monoclinic La7Fe3Ir4F2 in P2, #3 by ML-r²SCAN → resistivity times mean free path 59 ×10⁻¹⁶ Ω m²